ML estimates for known or invented materials.

- tetragonal Sr2ZrF8 (No. 121), Li substitutional on Sr (Li_Sr), in the growth regime where the defect forms most readily: ML-r2SCAN with HSE06 band edges (remark: further charges may be stable) formation energy ΔEf with the Fermi level at the center of the bandgap -0.35 eV
- monoclinic La2BiO5 (No. 14), (100)-oriented surface: ML-DFT (r2SCAN) γ_surf 0.54 J/m^2
- LaInO3(100)/Sr2Nb2O7(010) stack: ML-r2SCAN+rVV10 (remark: this method failed a lab check) W_sep 1.07 J/m^2
- Sr0.5Ba0.5HfO3/Ba0.5Sr0.5Zr0.75Sn0.25O3 interface, pseudomorphic on KTa0.25Nb0.75O3(001): an ML model of a dielectric-dependent hybrid+SOC (remark: this method failed a lab check) conduction-band edge of Ba0.5Sr0.5Zr0.75Sn0.25O3 above that of Ba0.5Sr0.5HfO3 0.08 eV
- CaBe8Zn7Sn16As24P8 (P-4): ML-r2SCANh ΔHf -0.28 eV per atom
- tetragonal Cu5MnGa6O13 (No. 119): ML-r2SCAN+U G 46.6 GPa
- ZnO(000-1) with a SnP3 overlayer: ML-DFT (r2SCAN) γ_int 0.65 J/m^2
- rhombohedral Pu2H4Se (No. 166), (11-26)-oriented surface, from the bulk band edges: ML-hybrid DFT (HSE06) ionization potential (IP) 4.61 eV
- Hg3BeS4 (Pna21): ML-r2SCAN+rVV10 predicted E_gap 0.89 eV
- beta-wolfram, isolated Rh solute atom: ML-DFT (r2SCAN) solution enthalpy referenced to the pure solute element -0.01 eV
- monoclinic Ge2MoN4 (No. 11), N vacancy migration, ion charge: -3, path: the easiest: ML-HSE06 on a learned potential's paths migration energy barrier 1.53 eV
- FeNi in contact with amorphous ZrO2, with 4.5 O/nm² at the interface: ML-DFT (r2SCAN) (remark: a learned potential made the glass; this method failed a lab check) effective work function (EWF) 4.79 eV
- YbMn2Si2 (Cmcm), (170) surface: ML-DFT (r2SCAN) E_vac − EF 3.74 eV
- triclinic Ti10Sn5Ir6Rh4S5 (No. 2): ML-DFT (r2SCAN) predicted E_gap 0.06 eV
- Ca3Tc in contact with amorphous ZrO2: ML-DFT (r2SCAN) (remark: a learned potential made the glass; this method failed a lab check) effective work function (EWF) 3.55 eV
- monoclinic Mg15Ti2O14BrF4 (No. 10): ML-DFT (r2SCAN) G 74 GPa
- BaZn2As2 (Pnma), K on Ba's site: ML-DD-RSH-CAM (remark: further charges may be stable) charge-state transition level (-/0) referenced to the VBM 0.02 eV
- tetragonal BaReF8 (No. 129), Ba–Re exchange defect, charge: 0: ML-DFT (r2SCAN) swap energy ΔE_swap for two nearby atoms 6.67 eV
- Zn0.875Cd0.125O/Mg0.375Cd0.0625Hg0.5625O interface, pseudomorphic on Cd0.25Zn0.75O(0001): ML-HSE06+SOC (remark: this method failed a lab check) conduction-band edge of Mg0.375Cd0.0625Hg0.5625O above that of Cd0.125Zn0.875O -0.13 eV
- monoclinic ZnIn4As2Se4 (No. 9): ML-hybrid DFT (HSE06) high-frequency dielectric constant 7.89
- Li2CO3 (C2/m), (101) surface, from the bulk band edges: ML-DFT (r2SCAN) ionization potential (IP) 6.23 eV
- Y4Cr6Ru5 (I-43m), (211) surface: ML-DFT (LDA) γ_surf 2.13 J/m^2
- triclinic MgAlIn7Bi10O30 (No. 1): ML-r2SCAN+U bulk elastic modulus 104 GPa
- tetragonal SrNbP (No. 129): ML-r2SCAN+rVV10 ΔHf -0.93 eV per atom